Machine-learning estimates, not calculations

We ran ML-r2SCAN+rVV10 on trigonal HfTe2(0001) on a hexagonal PtSn(10-10) substrate and found that its work of separation W_sep is 0.47 J/m².
When orthorhombic ZrSi2(010) on a tetragonal Ba2ZnN2(001) substrate is calculated with ML-r2SCAN+rVV10 (remark: this method failed a lab check: work of separation), the work of separation W_sep is 1.36 J/m².